Approximate values from a learned model for possibly hypothetical materials (not simulated directly)

Calculations on BaC4 (Pmma) with ML-r2SCAN+rVV10 yield an estimated electronic band gap of 0.0 eV.